Within ML-r²SCAN+U, Mn₁₅Si₁₇O₄₈ in P1 is found to have a predicted E_g of 2.18 eV.

a (001)-oriented CaPtIn₆ surface in Cmmm was studied in ML-DFT (r2SCAN), where its work function φ equals 3.91 eV.

Within ML-DFT (r2SCAN), PdVAu₂Sb₂ in P4mm is found to have a bulk modulus B_0 of 106 GPa.

An isolated Ag impurity in Hf in P6₃/mmc was studied in ML-DFT (r2SCAN), where its solution energy relative to the elemental solute equals 0.45 eV.

Within ML-r²SCAN+rVV10, As–Sb–Te–Se glass (46 at.% As, 25 at.% Sb, 18 at.% Te and 11 at.% Se) (remark: a learned potential made the glass) is found to have a formation energy per atom (E_form) of 0.07 eV atom⁻¹.

B₀.₅₁Ca₀.₄₃Al₀.₀₆Ox glass was studied in ML-r²SCAN+rVV10 (remark: a learned potential made the glass), where its formation energy per atom (E_form) equals -3.00 eV atom⁻¹.

Within ML-DFT (r2SCAN), a (010)-oriented CsZn₄P₃ surface in Cmcm is found to have an ionization potential (IP) of 2.29 eV.

SrNd2ZrSc2O10 in P31m was studied in ML-hybrid DFT (HSE06) (remark: 4f levels left out), where its predicted E_g equals 4.61 eV.

NaNb₂CS₂ in P6₃/mmc was studied in ML-DFT (PBEsol), where its bulk modulus B_0 equals 111 GPa.

Within ML-r²SCAN+rVV10, Hf6KSb2 in Ia-3d is found to have a ΔH_f of -0.25 eV atom⁻¹.

Within ML-r²SCAN+rVV10, the (20-1) surface of Al2Si2O7 in C2/m is found to have a specific surface energy of 1.34 J/m².

Y2CuZnP2O2 in P-4m2 was studied in ML-DFT (r2SCAN), where its shear modulus equals 46.5 GPa.

Within ML-r²SCAN+rVV10, the (120) surface of TiNb2S9 in P21/m is found to have a specific surface energy of 0.28 J/m².

LuCu₃Sn₄O₁₂ in Im-3 was studied in ML-hybrid DFT (HSE06), where its predicted E_g equals 0.60 eV.

The (112) surface of LiNiIn4 in I4/mcm was studied in ML-DFT (r2SCAN), where its ΔE_C* (r2SCAN) equals 3.27 eV.

a (001)-oriented Zn₂MgSiTe₄ surface in I-42m was studied in an ML model of the study of adsorption in HSE06 (starting from r²SCAN+rVV10's structures), where its hybrid-DFT (HSE06) adsorption energy for *C equals 4.47 eV.